Properties predicted by machine learning:

compound & symmetry & case & functional & defect formation enthalpy ΔH$_f$ [eV] \\
\hline
CuCS3 & C2/m & neutral S vacancy, S-rich & ML-DFT (r2SCAN) & 0.65 \\
LiSnO(AsO4) & C2/c & neutral Sn vacancy, Sn-rich & ML-DFT (r2SCAN) & 10.56 \\
Y5Mg3V24Ga6Co2 & Pmmm & neutral Ga vacancy, Ga-rich & ML-DFT (r2SCAN) & 3.25 \\
rhombohedral Au$_2$RbS$_3$ & R$\bar{3}$m, #166 & neutral point defect V$_{S}$, S-rich & ML-DFT (r2SCAN) & 1.28 \\
trigonal Mo$_2$YN$_3$ & P$\bar{3}$1m, #162 & neutral point defect V$_{N}$, N-rich & ML-DFT (r2SCAN) & 1.63 \\
triclinic WMnSr$_2$O$_6$ & P$\bar{1}$, #2 & neutral point defect V$_{Mn}$, Mn-rich & ML-r2SCAN+U & 3.18 \\
monoclinic V$_3$Ca$_2$O$_8$ & C2/m, #12 & neutral point defect Vac$_{Ca}$, Ca-rich & ML-r2SCAN+U & 6.89 \\
orthorhombic BaKSbO$_4$ & P2$_1$2$_1$2$_1$, #19 & neutral point defect V$_{O}$, O-rich & ML-DFT (r2SCAN) & 2.59 \\
AgGePt & I4/mmm & neutral Ag vacancy, Ag-rich & ML-DFT (r2SCAN) & 0.33 \\
orthorhombic MgB$_2$C$_2$ & Cmce, #64 & neutral point defect V$_{C}$, C-rich & ML-DFT (r2SCAN) & 3.93 \\
Y6BO6N3 & Cmcm & neutral Y vacancy, Y-rich & ML-DFT (r2SCAN) & 10.01 \\
orthorhombic Cs$_2$Te & Pnma, #62 & neutral point defect V$_{Cs}$, Cs-rich & ML-DFT (r2SCAN) & 2.43 \\
Pt2Cu2Zn7 & Imm2 & neutral Zn vacancy, Zn-rich & ML-DFT (r2SCAN) & 0.80 \\
cubic AlPd$_2$Pt & Fm$\bar{3}$m, #225 & neutral point defect V$_{Pd}$, Pd-rich & ML-DFT (r2SCAN) & 1.23 \\
rhombohedral MnAg$_6$F$_{12}$ & R$\bar{3}$, #148 & neutral point defect V$_{Ag}$, Ag-rich & ML-r2SCAN+rVV10 & 1.32 \\
orthorhombic ScGe$_2$ & Fddd, #70 & neutral point defect V$_{Sc}$, Sc-rich & ML-DFT (r2SCAN) & 3.71 \\
rhombohedral TaGaBa$_2$O$_6$ & R$\bar{3}$m, #166 & neutral point defect V$_{O}$, O-rich & ML-DFT (r2SCAN) & 5.63 \\
orthorhombic NbInO$_4$ & Cmcm, #63 & neutral point defect V$_{Nb}$, Nb-rich & ML-DFT (r2SCAN) & 14.13 \\
rhombohedral AlCuCa$_2$ & R3m, #160 & neutral point defect V$_{Al}$, Al-rich & ML-DFT (r2SCAN) & 1.35 \\
monoclinic Zr$_4$YN$_6$ & C2/m, #12 & neutral point defect V$_{N}$, N-rich & ML-DFT (r2SCAN) & 3.71 \\
monoclinic RhTa$_2$Te$_6$ & C2/m, #12 & neutral point defect V$_{Te}$, Te-rich & ML-r2SCAN+rVV10 & 1.85 \\
orthorhombic La$_3$FSn & Pnma, #62 & neutral point defect V$_{Sn}$, Sn-rich & ML-DFT (r2SCAN) & 3.52 \\
orthorhombic Sc$_2$Ba$_2$Se$_5$ & Pnma, #62 & neutral point defect V$_{Ba}$, Ba-rich & ML-r2SCAN+rVV10 & 6.48 \\
orthorhombic Li$_3$Na$_3$As$_2$ & Cmce, #64 & neutral point defect V$_{Na}$, Na-rich & ML-DFT (r2SCAN) & 1.41 \\